YCrTeO6 (space group Pna21) was studied in ML-r²SCAN, where its μ_0M equals 0.001 T. Zr2MnZn (space group P4/mmm) was studied in ML-r²SCAN, where its degree of spin polarisation at the Fermi energy equals -30 %.